{"formula": "rubidium lead fluoride (RbPbF3)", "sg": "R3c", "case": "(01-12) facet", "xc": "ML-r²SCAN+rVV10", "E_surf [J/m²]": 0.27}
{"formula": "LaMgPdSi2", "sg": "P4/nmm", "case": "(101) facet", "xc": "ML-DFT (r2SCAN)", "work function φ [eV]": 2.85}
{"formula": "LuSF", "sg": "P21/c", "case": "N on S's site", "xc": "ML-hybrid DFT (HSE06)", "remark": "further charges may be stable", "charge-state transition level (0/−) referenced to the VBM [eV]": 1.07}
{"formula": "Mg7H12O4", "sg": "C2", "xc": "ML-r²SCAN+rVV10", "predicted energy band gap [eV]": 4.49}
{"formula": "Th2TaVN6", "sg": "P21/c", "case": "(010) surface", "xc": "ML-DFT (r2SCAN)", "E_vac − E_VBM [eV]": 4.96}
{"formula": "Ba3Ga3SbSi2O14", "sg": "P21", "case": "V_Sb", "xc": "ML-r²SCAN with HSE06 band edges", "remark": "further charges may be stable", "charge-state transition level (0/−) referenced to the VBM [eV]": 1.98}
{"formula": "KPt2CuS4", "sg": "Cmc21", "case": "(001) facet", "xc": "ML-DFT (r2SCAN)", "E_surf [J/m²]": 0.24}
{"formula": "cesium tin trichloride (CsSnCl3)", "sg": "Pnma", "case": "(100) facet", "xc": "ML-r²SCAN+rVV10", "E_vac − E_VBM [eV]": 5.60}